Surrogate-model predictions for known or invented materials (not calculations):

Calculations on Sr6Si3Ni4P (space group P-31m) with ML-DFT (r2SCAN) yield a ρ of 4.13 g/cm^3. With ML-DFT (r2SCAN), we obtain for La6TeN4O6 (space group Fdd2) a ρ of 6.60 g/cm^3. Calculations on V7Sb7Se2O33 (space group P21) with ML-r²SCAN+rVV10 yield a ρ of 4.69 g/cm^3. With ML-DFT (r2SCAN), we obtain for GaTa2Re (space group P42/nmc) a ρ of 15.9 g/cm^3. Calculations on VSr15S48 (space group P1) with ML-r²SCAN+rVV10 yield a ρ of 3.04 g/cm^3. Calculations on LiFr2F3 (space group C2/m) with ML-DFT (r2SCAN) yield a ρ of 6.26 g/cm^3. Calculations on C16H14N4O3S (space group P-1) with ML-r²SCAN+rVV10 yield a ρ of 1.52 g/cm^3. Calculations on ZrInCs2Cl6 (space group Fm-3m) with ML-r²SCAN+rVV10 yield a ρ of 3.49 g/cm^3. With ML-r²SCAN+U, we obtain for CaBa2F6 (space group I4/mmm) a ρ of 4.68 g/cm^3. With ML-DFT (r2SCAN), we obtain for CeTiGe3 (space group P63/mmc) a ρ of 6.87 g/cm^3. Calculations on ScGaTe2O (space group P21/m) with ML-r²SCAN+rVV10 yield a ρ of 5.24 g/cm^3. Calculations on Pd3GaY3Ca (space group Pmm2) with ML-DFT (r2SCAN) yield a ρ of 6.34 g/cm^3. With ML-r²SCAN+U, we obtain for NiSmO2 (space group P4/mmm) a ρ of 8.36 g/cm^3. Calculations on Sr3RbIO6 (space group C2/c) with ML-DFT (r2SCAN) yield a ρ of 4.99 g/cm^3. With ML-BEEF-vdW, we obtain for RhTi2LuO6 (space group P1) a ρ of 6.89 g/cm^3. With ML-DFT (r2SCAN), we obtain for InPt3Pd4 (space group C2/m) a ρ of 15.1 g/cm^3.